Estimated by a model fitted to DFT

Calculations on MoSi2 (001) on top of ThSe2 (100) with ML-predicted r2SCAN+rVV10 (remark: this method failed a lab check: work of separation) yield an ideal work of separation of 0.94 J m-2.
Calculations on P63/mmc Mg(10-11) on P4/mmm MnIr(110) with ML-predicted r2SCAN+rVV10 yield an ideal work of separation of 3.06 J m-2.
With ML-predicted r2SCAN+rVV10, we obtain for LaMg (110) on top of YB2 (11-20) an ideal work of separation of 2.81 J m-2.
Calculations on ThNi2 (10-10) on top of La3TaO7 (100) with ML-predicted r2SCAN+rVV10 (remark: this method failed a lab check: work of separation) yield an ideal work of separation of 1.52 J m-2.
With ML-predicted r2SCAN+rVV10, we obtain for PrPt2 (110) on top of Bi2In4S9 (100) (remark: this method failed a lab check: work of separation) an ideal work of separation of 1.45 J m-2.
With ML-predicted r2SCAN+rVV10, we obtain for C2/m Pt3Si(11-1) on Pm-3m LaAlO3(110) (remark: this method failed a lab check: work of separation) an ideal work of separation of 1.45 J m-2.
Calculations on AuSn4 (110) on top of HoNiSb (110) with ML-predicted r2SCAN+rVV10 (remark: this method failed a lab check: work of separation) yield an ideal work of separation of 1.5 J m-2.
Calculations on ThOS (001) on top of In4Se3 (010) with ML-predicted r2SCAN+rVV10 yield an ideal work of separation of 0.43 J m-2.
With ML-predicted r2SCAN+rVV10, we obtain for NbRu (101) on top of AlTi4N3 (0001) an ideal work of separation of 4.91 J m-2.
Calculations on Fm-3m Pd(100) on Cmcm AgCuS(110) with ML-predicted r2SCAN+rVV10 (remark: this method failed a lab check: work of separation) yield an ideal work of separation of 2.51 J m-2.
With ML-predicted r2SCAN+rVV10, we obtain for AgInSe2 (110) on top of Ba3SiO5 (001) an ideal work of separation of 0.79 J m-2.
Calculations on HfB2 (10-11) on top of Sm2O2S (0001) with ML-predicted r2SCAN+rVV10 (remark: this method failed a lab check: work of separation) yield an ideal work of separation of 1.72 J m-2.
With ML-predicted r2SCAN+rVV10, we obtain for Sc2C (0001) on top of TlInS2 (0001) (remark: this method failed a lab check: work of separation) an ideal work of separation of 0.75 J m-2.
With ML-predicted r2SCAN+rVV10, we obtain for P-3m1 MgAl2C2(10-11) on P63mc ZnO(10-10) an ideal work of separation of 1.84 J m-2.
With ML-predicted r2SCAN+rVV10, we obtain for NbP (001) on top of WSi2 (110) an ideal work of separation of 4.85 J m-2.
With ML-predicted r2SCAN+rVV10, we obtain for V3Ge (100) on top of Cs2S3 (110) (remark: this method failed a lab check: work of separation) an ideal work of separation of 1.05 J m-2.
With ML-predicted r2SCAN+rVV10, we obtain for La(111) on WSi2(001) (molybdenum disilicide structure) (remark: this method has passed no lab check, and failed one on pairs that react) an ideal work of separation of 3.44 J m-2.
Calculations on LaPO4 (001) (monazite type) covered by Pt (001) with ML-predicted r2SCAN+rVV10 (remark: this method failed a lab check: a work of adhesion's change between two substrates) yield an ideal work of separation of 0.94 J m-2.
With ML-predicted r2SCAN+rVV10, we obtain for IrGe (001) on top of Ca2Ga2O5 (010) (remark: this method failed a lab check: work of separation) an ideal work of separation of 1.58 J m-2.
With ML-predicted r2SCAN+rVV10, we obtain for Cmcm YSi(001) on Pnma NiSi(001) an ideal work of separation of 2.71 J m-2.
With ML-predicted r2SCAN+rVV10, we obtain for TiSe2 (0001) on top of SnSe (111) (Cmcm) (remark: this method failed a lab check: work of separation) an ideal work of separation of 0.35 J m-2.
With ML-predicted r2SCAN+rVV10, we obtain for BaPdS2 (110) on top of LiRhO2 (10-14) an ideal work of separation of 1.14 J m-2.
With ML-predicted r2SCAN+rVV10, we obtain for Li2PdO2 (001) on top of PdSe2 (001) an ideal work of separation of 0.43 J m-2.
With ML-predicted r2SCAN+rVV10, we obtain for Au(001) on Ta-ended Ta2AlC(0001) (211 MAX structure) (remark: this method has passed no lab check, and failed one on pairs that react) an ideal work of separation of 4.15 J m-2.